Surrogate-model predictions

Crystal	Theory	Remark	Work of separation [J/m²]
bcc Mo(110)/rhombohedral NaInSe₂(10-14) interface	estimated r2SCAN+rVV10	this method failed a lab check: work of separation	2
bcc Nb(110)/tetragonal Bi₂O₂Te(103) interface	estimated r2SCAN+rVV10	this method failed a lab check: work of separation	3.1
cubic Mo₃Ga(111)/rhombohedral RbHoO₂(0001) interface	estimated r2SCAN+rVV10	this method failed a lab check: work of separation	0.5
D03 Fe₃Al(110)/rock-salt KH(100) interface	estimated r2SCAN+rVV10	this method failed a lab check: work of separation	0.8
Ta-terminated Ta₂N(10−11)/Mo(110) interface	estimated r2SCAN+rVV10	this method has passed no lab check, and failed one on pairs that react	4.8
Cmcm YGe3(001) on P63mc CdBr2(0001)	estimated r2SCAN+rVV10	this method failed a lab check: work of separation	0.4
BaO-terminated BaTiO₃(001)/Ba(110) interface	estimated r2SCAN+rVV10	this method failed a lab check: a work of adhesion's change between two substrates	0.4
orthorhombic Ru₅Si₃(100)/cubic YPt₃(100) interface	estimated r2SCAN+rVV10	-	4.3
cubic La₂Hf₂O₇(110)/cubic PrN(100) interface	estimated r2SCAN+rVV10	-	0.9
monoclinic TiO(201)/bcc Mo(110) interface	estimated r2SCAN+rVV10	-	3.3
SiC(111)B (F-43m)/cubic MgRh₂O₄(111) interface	estimated r2SCAN+rVV10	-	3
fcc Pd(100)/cubic PbSe(100) interface	estimated r2SCAN+rVV10	this method failed a lab check: work of separation	2.1
rhombohedral HgIn(10-14)/tetragonal TaP(101) interface	estimated r2SCAN+rVV10	-	1.9
monoclinic Hf₂Te(001)/rhombohedral SnSb₂Te₄(0001) interface	estimated r2SCAN+rVV10	this method failed a lab check: work of separation	0.7
AlB2-type YSi₂(10-10)/tetragonal Cs₂HgO₂(001) interface	estimated r2SCAN+rVV10	this method failed a lab check: work of separation	0.4
NaTl-type LiGa(111)/cubic TaIr₃(110) interface	estimated r2SCAN+rVV10	-	3.8
orthorhombic Ni₃B(001)/hexagonal Hf(10-10) interface	estimated r2SCAN+rVV10	-	6
cubic Nb₃Al₂C(110)/CrB-type NiB(110) interface	estimated r2SCAN+rVV10	-	4.4
cubic LaMg(110)/tetragonal Hf₅Te₄(110) interface	estimated r2SCAN+rVV10	-	1.3
P63/mmc Mg(10-10) on I41/amd MoB(001)	estimated r2SCAN+rVV10	-	2.5
tetragonal NbTe₄(110)/tetragonal CuInS₂(110) interface	estimated r2SCAN+rVV10	this method failed a lab check: work of separation	0.4
tetragonal Hf₂Ge(112)/CsCl-type HoHg(111) interface	estimated r2SCAN+rVV10	-	3.1
hexagonal La(0001)/β′-NbRu(101) interface	estimated r2SCAN+rVV10	-	3
P63/mmc TaS2(0001) on Pm-3m LaSn3(111)	estimated r2SCAN+rVV10	-	1.3
fcc Au(110)/cubic HfB₁₂(110) interface	estimated r2SCAN+rVV10	-	3.3
hcp Tl(0001)/orthorhombic Mo₂C(010) interface	estimated r2SCAN+rVV10	-	2.1
hexagonal LaZn₅(0001)/cubic LaNi₂(111) interface	estimated r2SCAN+rVV10	-	3.1
perovskite CaSnO₃(001)/cubic RbCaF₃(110) interface	estimated r2SCAN+rVV10	-	1.1
cubic Nb₃Ge(111)/tetragonal Sr₃SiO₅(101) interface	estimated r2SCAN+rVV10	this method failed a lab check: work of separation	2
Na(110) on N-ended Ti3AlN(111) (antiperovskite structure)	estimated r2SCAN+rVV10	this method has passed no lab check, and failed one on pairs that react	1.2
413 MAX phase AlTi₄N₃(0001)/monoclinic Pt₆Si₅(001) interface	estimated r2SCAN+rVV10	-	4.8
tetragonal MnGa(001)/hexagonal InN(11-20) interface	estimated r2SCAN+rVV10	this method failed a lab check: work of separation	2.7